Estimates, from a fitted model

For each compound: ML-estimated coefficient of thermal conductivity [W/(cm K)]; ML-estimated Debye temperature [K]; ML-estimated bulk modulus [GPa]; ML-estimated volume per atom [Å³]; ML-estimated rigidity [GPa]
CoCl2O6 (#4) = 0.022 270 22.7 14.12 13.9
InGeCl3 = 0.0074 140 12.6 29.0 5.7
NiTiP = 0.08 520 180 12.48 99
CoNbSi = 0.11 560 220 13.44 129
Sm2MgTe4 = 0.012 180 40.8 33.9 17.4
W2CeGe2 = 0.063 270 138 18.64 63
Zn0.72Be0.28Se = 0.054 310 72 21.0 33.7
F-43m Cd0.9Hg0.1Te = 0.017 160 40.6 33.4 14.3